Estimated by a model fitted to DFT

trigonal Ti$_{6}$O(10$\bar{1}$0)/scheelite-type HfGeO$_{4}$(001) stack | ML-estimated r2SCAN+rVV10 (remark: this method failed a lab check: work of separation) | work per unit area to separate the interface into two free surfaces: 3.66 J m⁻²
CuPd(110)/Ti-terminated Ti$_{2}$AlN(0001) (211 MAX type) interface | ML-estimated r2SCAN+rVV10 (remark: this method has passed no lab check, and failed one on pairs that react) | reversible work per unit area to separate the interface into two free surfaces: 4.99 J m⁻²